Machine-learning estimates, not calculations

## bulk hexagonal BN, P in place of one B atom next to a Ti_B substitution
ML-HSE06 results
binding energy (positive if they attract) (P_B(+1) + Ti_B(0) → P_B–Ti_B(+1)): 1.21 eV

## alpha-SnO in P4/nmm, Hf on the Sn sublattice adjacent to a single H interstitial
surrogate HSE06 results
charge-conserving binding energy for Hf_Sn(0) + H_i(+1) → Hf_Sn–H_i(+1): 0.15 eV

## cubic Sc2O3 in Ia-3, nearest-neighbor pair of a vacancy on the O site and Na in place of one Sc atom
estimated HSE06 results
remark: shallow levels aren't counted
thermodynamic charge transition level (+1/0) from the valence band: 0.6 eV

## monoclinic ZrO2, As_Zr substitutional defect as a nearest neighbour of an extra Cu atom between lattice sites
ML-HSE06 results
pair binding energy at total charge +3: 0.17 eV

## beta-Si3N4, Sn on Si's site next to Sn on Si's site
ML-predicted HSE06 results
binding energy (positive if they attract) (Sn_Si(-2) + Sn_Si(0) → Sn_Si–Sn_Si(-2)): 0.15 eV

## A-type La2O3, Y substituting for La in the first coordination shell of C substituting for La
surrogate HSE06 results
remark: shallow levels aren't counted
location of ε(+3/+2) above the valence band edge: 0.51 eV

## AlN in P63mc, Br migration by the interstitial mechanism, wurtzite, charge +3
estimated r2SCAN results
migration enthalpy: 1.98 eV

## bulk 2H-MoS2, Si-on-Mo substitution in the first coordination shell of the Nb-on-Mo substitution
ML-HSE06 results
remark: shallow levels aren't counted
transition level above valence band (-1/-2): 0.74 eV

## germanium, substitutional Se on the Ge sublattice next to an extra, interstitial Li atom
surrogate HSE06 results
remark: shallow levels aren't counted
E(+3/+1) − E_VBM: 0.39 eV

## HfO2 in P21/c, migration of interstitial cobalt, monoclinic, charge +3
ML-predicted HSE06 results
migration barrier: 3.54 eV

## zinc-blende GaAs, nearest-neighbour configuration of the Ti-on-Ga substitution and interstitial Li
estimated HSE06 results
binding energy for all-neutral constituents: 0.05 eV

## HfZrO4 in Pc, Ge on Zr's site next to Mn on Hf's site, an ordered alloy
ML-predicted HSE06 results
binding energy of the +1 complex: 0.28 eV